At the ML-r²SCAN level, tetragonal YbMn2Sc2 (space group I4/mmm) shows a heat of formation of 0.00 eV/atom.

According to ML-r²SCAN, tetragonal V8Si9As7 (space group P4mm) has a heat of formation of -0.42 eV/atom.

According to ML-r²SCAN, cubic Zn2BaGa (space group F-43m) has a heat of formation of -0.18 eV/atom.

According to ML-r²SCAN, Sc6Sn5 (space group Ibam) has a heat of formation of -0.71 eV/atom.